Machine-learning estimates, not calculations

a P6₃/mmc Tc(101̄1)/Pnma Co₂Si(100) junction was studied in ML-estimated r2SCAN+rVV10, where its W_sep equals 5.07 J/m².
an I4/mcm Zr₂Si(001)/Fd3̄m YPt₂(111) junction was studied in ML-estimated r2SCAN+rVV10, where its W_sep equals 4.1 J/m².
Within ML-estimated r2SCAN+rVV10, a Pm3̄m ThTe(110)/P6₃/mmc Nb₄AlC₃(0001) junction is found to have a W_sep of 2.68 J/m².
Within ML-estimated r2SCAN+rVV10, a Cmcm TiSi₂(010)/I4₁/a CaWO₄(112) junction (remark: this method failed a lab check: work of separation) is found to have a W_sep of 1.47 J/m².
a Fm3̄m LiF(100)/C2/c BiVO₄(010) junction was studied in ML-estimated r2SCAN+rVV10, where its W_sep equals 0.34 J/m².
I4/mmm In(101) on Fm-3m Co2FeSi(100) was studied in ML-estimated r2SCAN+rVV10, where its W_sep equals 2.7 J/m².
Within ML-estimated r2SCAN+rVV10, an I4̄2m V₃S(101)/Pbcn W₂C(010) junction is found to have a W_sep of 5.08 J/m².
Within ML-estimated r2SCAN+rVV10, an Im3̄m K(111)/C2/m As₂Te₃(001) junction (remark: this method failed a lab check: work of separation) is found to have a W_sep of 1 J/m².
Within ML-estimated r2SCAN+rVV10, I4/mmm Y2BiO2(103) on P63/mmc Co(10-10) is found to have a W_sep of 1.84 J/m².
a Pm3̄n Mo₃Ga(110)/P4/nmm ZrS(001) junction was studied in ML-estimated r2SCAN+rVV10, where its W_sep equals 2.15 J/m².
a Fd3̄m YPt₂(100)/Fm3̄m Fe₃Si(100) junction was studied in ML-estimated r2SCAN+rVV10, where its W_sep equals 4.1 J/m².
Within ML-estimated r2SCAN+rVV10, P63/mmc Sr(10-10) on Im-3m Nb(100) is found to have a W_sep of 1.57 J/m².
Within ML-estimated r2SCAN+rVV10, a Pm3̄m YZn(110)/I4/mmm Nd₂O₂Te(103) junction (remark: this method failed a lab check: work of separation) is found to have a W_sep of 1.26 J/m².
a P6̄m2 TaN(101̄0)/Cmcm VB(010) junction was studied in ML-estimated r2SCAN+rVV10, where its W_sep equals 5.15 J/m².
Within ML-estimated r2SCAN+rVV10, a P3̄m1 Co₂AlSi₂(112̄0)/P2₁3 RuGe(100) junction (remark: this method failed a lab check: work of separation) is found to have a W_sep of 3.02 J/m².
Within ML-estimated r2SCAN+rVV10, an Ag(111)/Ti₂N(110) stack (remark: this method has passed no lab check, and failed one on pairs that react) is found to have a W_sep of 2.44 J/m².